Sn21Ge7Se72 glass / ML-r²SCAN with HSE06's shift (remark: a learned potential made the glass; this method failed a lab check) / predicted band gap energy by the Tauc method: 1.2 eV
amorphous Ti67Zr26Fe7 oxide / ML-r²SCAN with HSE06's shift (remark: a learned potential made the glass; this method failed a lab check) / predicted band gap energy by the Tauc method: 4.1 eV
98ZrO2-2Y2O3 glass (mol%) / ML-r²SCAN with HSE06's shift (remark: a learned potential made the glass; this method failed a lab check) / predicted band gap energy by the Tauc method: 5.1 eV
amorphous Ba74Ge12Ir11Hf3 oxide / ML-r²SCAN with HSE06's shift (remark: a learned potential made the glass; this method failed a lab check) / predicted band gap energy by the Tauc method: 3.6 eV
BiO0.203N0.865 glass / ML-r²SCAN with HSE06's shift (remark: a learned potential made the glass; this method failed a lab check) / predicted band gap energy by the Tauc method: 1.6 eV
Li24Te34S42 glass / ML-r²SCAN with HSE06's shift (remark: a learned potential made the glass; this method failed a lab check) / predicted band gap energy by the Tauc method: 1.2 eV
Si0.72Zr0.28O1.24N0.507 glass / ML-r²SCAN with HSE06's shift (remark: a learned potential made the glass; this method failed a lab check) / predicted band gap energy by the Tauc method: 4.1 eV
amorphous Ti75In20Zr5 oxide / ML-r²SCAN with HSE06's shift (remark: a learned potential made the glass; this method failed a lab check) / predicted band gap energy by the Tauc method: 4.0 eV
Al0.52Si0.3Sc0.18O0.66N0.66 glass / ML-r²SCAN with HSE06's shift (remark: a learned potential made the glass; this method failed a lab check) / predicted band gap energy by the Tauc method: 4.4 eV
B0.51La0.41Si0.08O1.063N0.318 glass / ML-r²SCAN with HSE06's shift (remark: a learned potential made the glass; this method failed a lab check) / predicted band gap energy by the Tauc method: 4.6 eV
62.8HfO2-19.9ZrO2-12.6SiO2-4.7Nb2O5 glass (mol%) / ML-r²SCAN with HSE06's shift (remark: a learned potential made the glass; this method failed a lab check) / predicted band gap energy by the Tauc method: 4.6 eV
61.8SiO2-33.5BaO-4.7Al2O3 glass (mol%) / ML-r²SCAN with HSE06's shift (remark: a learned potential made the glass; this method failed a lab check) / predicted band gap energy by the Tauc method: 6.2 eV
37.9Ta2O5-23.4TiO2-20.7HfO2-17.9GeO2 glass (mol%) / ML-r²SCAN with HSE06's shift (remark: a learned potential made the glass; this method failed a lab check) / predicted band gap energy by the Tauc method: 4.5 eV
60.3GeO2-28.2Al2O3-11.5ZrO2 glass (mol%) / ML-r²SCAN with HSE06's shift (remark: a learned potential made the glass; this method failed a lab check) / predicted band gap energy by the Tauc method: 4.8 eV
Si70Sb30 glass / ML-r²SCAN with HSE06's shift (remark: a learned potential made the glass; this method failed a lab check) / predicted band gap energy by the Tauc method: 0.8 eV
87TiO2-9.3PbO-3.6Nb2O5 glass (mol%) / ML-r²SCAN with HSE06's shift (remark: a learned potential made the glass; this method failed a lab check) / predicted band gap energy by the Tauc method: 3.9 eV
77La2O3-23ZrO2 glass (mol%) / ML-r²SCAN with HSE06's shift (remark: a learned potential made the glass; this method failed a lab check) / predicted band gap energy by the Tauc method: 5.0 eV
Si0.82Mg0.18O1.067N0.502 glass / ML-r²SCAN with HSE06's shift (remark: a learned potential made the glass; this method failed a lab check) / predicted band gap energy by the Tauc method: 5.5 eV
amorphous La35Ba36Ti29 oxide / ML-r²SCAN with HSE06's shift (remark: a learned potential made the glass; this method failed a lab check) / predicted band gap energy by the Tauc method: 4.7 eV
Ge15Se76S4Te5 glass / ML-r²SCAN with HSE06's shift (remark: a learned potential made the glass; this method failed a lab check) / predicted band gap energy by the Tauc method: 1.5 eV
76Nb2O5-24Y2O3 glass (mol%) / ML-r²SCAN with HSE06's shift (remark: a learned potential made the glass; this method failed a lab check) / predicted band gap energy by the Tauc method: 4.3 eV
Ag10Se90 glass / ML-r²SCAN with HSE06's shift (remark: a learned potential made the glass; this method failed a lab check) / predicted band gap energy by the Tauc method: 1.0 eV
amorphous Si57Ti31Sr12 oxide / ML-r²SCAN with HSE06's shift (remark: a learned potential made the glass; this method failed a lab check) / predicted band gap energy by the Tauc method: 4.6 eV
amorphous Al62Hf32Lu6 oxide / ML-r²SCAN with HSE06's shift (remark: a learned potential made the glass; this method failed a lab check) / predicted band gap energy by the Tauc method: 5.8 eV